Machine-learning estimates, not calculations

Within estimated r²SCAN+rVV10, ZrSi(111) (FeB type) with a Rh(111) overlayer (remark: this method has passed no lab check, and failed one on pairs that react) is found to have a work of separation of 4.44 J/m².
Within estimated r²SCAN+rVV10, Sc2O2S(0001) [P63/mmc] on top of ZrO2(101) [P42/nmc] is found to have a work of separation of 2.71 J/m².
Ru4Si3(001) [Pnma] on top of ZnGeN2(010) [Pna21] was studied in estimated r²SCAN+rVV10 (remark: this method failed a lab check: work of separation), where its work of separation equals 2.67 J/m².
PtSe2(0001) [P-3m1] on top of YNiSb(110) [F-43m] was studied in estimated r²SCAN+rVV10 (remark: this method failed a lab check: work of separation), where its work of separation equals 1.2 J/m².
Ta2N(10-10) [P-31m] on top of Zn(10-10) [P63/mmc] was studied in estimated r²SCAN+rVV10, where its work of separation equals 2.82 J/m².
Within estimated r²SCAN+rVV10, P63/mmc V2GaC(0001) on Pmc21 ScAlN2(010) [wurtzite (10-10)] (remark: this method failed a lab check: work of separation) is found to have a work of separation of 2.64 J/m².
Cu(110) [Fm-3m] on top of Pt2Ge3(100) [Pnma] was studied in estimated r²SCAN+rVV10, where its work of separation equals 2.85 J/m².
Pt2Si(101) [I4/mmm] on top of Zr2Si(211) [I4/mcm] was studied in estimated r²SCAN+rVV10, where its work of separation equals 3.4 J/m².
Within estimated r²SCAN+rVV10, LaOS(110) [Cmce] on top of YSF(0001) [P63/mmc] is found to have a work of separation of 0.88 J/m².
Within estimated r²SCAN+rVV10, Ca(111) on TaN-ended TaN(0001) (ε-TaN structure) (remark: this method has passed no lab check, and failed one on pairs that react) is found to have a work of separation of 3.31 J/m².
Ba3As14(010) [P21/c] on top of HgCdO2(100) [C2/m] was studied in estimated r²SCAN+rVV10, where its work of separation equals 0.54 J/m².
Within estimated r²SCAN+rVV10, P-3m1 Er2O2Se(01-11) on Pbca ZnAs(001) is found to have a work of separation of 0.69 J/m².
Within estimated r²SCAN+rVV10, PrCd(111) [Pm-3m] on top of LaSb(100) [Fm-3m] is found to have a work of separation of 1.28 J/m².
Within estimated r²SCAN+rVV10, Cd(0001) [P63/mmc] on top of Ni3N(0001) [P6322] is found to have a work of separation of 2.69 J/m².
C2/m Ni3Sn4(20-1) on Pm-3n Nb3Sn(100) was studied in estimated r²SCAN+rVV10, where its work of separation equals 3.11 J/m².
Within estimated r²SCAN+rVV10, CuAlO2(11-20) [R-3m] on top of ScAl3C3(0001) [P63/mmc] is found to have a work of separation of 1.68 J/m².
AuI(001) [P42/ncm] on top of Cs2O(0001) [R-3m] was studied in estimated r²SCAN+rVV10, where its work of separation equals 0.31 J/m².
Within estimated r²SCAN+rVV10, CuZn(110) on HfC(001) (rock salt structure) (remark: this method has passed no lab check, and failed one on pairs that react) is found to have a work of separation of 2.23 J/m².
Within estimated r²SCAN+rVV10, Hf3Te2(001) [I4/mmm] on top of TbZn(100) [Pm-3m] is found to have a work of separation of 1.84 J/m².
VIr3(111) [Pm-3m] on top of PbF2(111) [Fm-3m] was studied in estimated r²SCAN+rVV10 (remark: this method failed a lab check: work of separation), where its work of separation equals 1.11 J/m².
Within estimated r²SCAN+rVV10, R-3m Bi4Se3(0001) on I4/mmm Ca4P2O(001) (remark: this method failed a lab check: work of separation) is found to have a work of separation of 0.51 J/m².
Within estimated r²SCAN+rVV10, P21212 Pd7Se4(110) on P63/mmc Ti2GaC(0001) is found to have a work of separation of 4.34 J/m².
Ni2Ge(001) [Pnma] on top of SrO(100) [Fm-3m] was studied in estimated r²SCAN+rVV10 (remark: this method failed a lab check: work of separation), where its work of separation equals 1.31 J/m².
NbIr3(111) [Pm-3m] on top of Nb(100) [Im-3m] was studied in estimated r²SCAN+rVV10, where its work of separation equals 4.78 J/m².